| crystal | space group | theory | least unscreened plasma energy over polarisations [eV] |
|---|---|---|---|
| CaPt2Al4 | Cmmm | ML-DFT (r2SCAN) | 4.15 |